{"formula": "Na2TlPuBr6", "sg": "R3", "xc": "ML-r2SCAN", "electronic permittivity by r2SCAN": 3.30}
{"formula": "tetragonal AgLaOS(102)/orthorhombic perovskite NdGaO3(001)", "xc": "ML-r2SCAN+rVV10 with HSE06 band edges", "remark": "4f levels left out", "valence offset (film less substrate) [eV]": 1.98}